Estimated by a model fitted to DFT

Formula	Space group	System	Theory	Result
α-quartz SiO2	P3221	B on Si's site next to interstitial O	surrogate HSE06	energy lowering upon pairing, B_Si(0) + O_i(+1) → B_Si–O_i(+1) 2.11 eV
β-Si3N4	-	single Li interstitial and the C interstitial on neighbouring sites	ML-predicted HSE06	energy gain upon C_i(-2) + Li_i(+1) → C_i–Li_i(-1) 2.84 eV
monoclinic HfO2	P21/c	F replacing an O atom next to Te in place of one O atom	surrogate HSE06	binding energy (positive if they attract) (F_O(+1) + Te_O(+4) → F_O–Te_O(+5)) -0.42 eV
cubic Y2O3	-	Na occupying one Y site and substitutional N on the O site on neighbouring sites	estimated HSE06	binding energy for N_O(+4) + Na_Y(0) → N_O–Na_Y(+4) 2.45 eV
2H-AlN	-	Na substituting for Al immediately neighbouring one Nb atom in place of a host Al atom	estimated HSE06	energy released by the reaction Na_Al(-2) + Nb_Al(0) → Na_Al–Nb_Al(-2) 0.24 eV
cubic diamond (C)	-	one Ni atom in an interstitial position paired with an extra C atom between lattice sites at nearest-neighbour distance	ML-estimated HSE06	E_B (neutral) 3.05 eV
alpha-quartz GeO2	P3121	Ca on Ge's site next to Mg on Ge's site	estimated HSE06	binding energy for E_F pinned at mid-gap 1.78 eV
m-ZrO2	-	vacancy of Zr next to interstitial Ni	ML-estimated HSE06	binding energy (positive if they attract) (Fermi level at mid-gap) 3.68 eV
wurtzite GaN	P63mc	one Be atom in an interstitial position immediately neighbouring Cl at a site normally held by N	ML-estimated HSE06	defect-pair binding energy for Cl_N(+2) + Be_i(+2) → Cl_N–Be_i(+4) -1.74 eV
HfZrO4	Pc	C interstitial beside Cu replacing a Zr atom, an ordered alloy	ML-HSE06	equilibrium binding energy at the conduction band's bottom -0.14 eV
theta-Al2O3	C2/m	Te-on-O substitution and Zn at a site normally held by Al side by side	ML-estimated HSE06	E_B (neutral) 2.13 eV
4H-SiC	-	Sc on Si's site next to interstitial Cl	ML-estimated HSE06	fixed-charge binding energy for Sc_Si(-1) + Cl_i(+1) → Sc_Si–Cl_i(0) 1.11 eV
rhombohedral LaAlO3	R-3c	nearest-neighbor pair of Re on the La site and Nb on the Al site	ML-HSE06	equilibrium binding energy at the conduction band's bottom 1.15 eV
zinc-blende GaAs	F-43m	nearest-neighbour pair of F at a site normally held by As and C at a site normally held by As	ML-HSE06	binding energy, neutral complex from neutral partners 1.18 eV
silicon (Si)	-	vanadium in an interstitial position next to F in an interstitial position	ML-estimated DFT-HSE06	association energy (neutral defects, positive = bound) 1.82 eV
sphalerite ZnSe	-	complex of Be at a site normally held by Zn and N at a site normally held by Se at nearest-neighbour separation	surrogate HSE06	binding energy (positive if they attract) (between neutral defects) 0.02 eV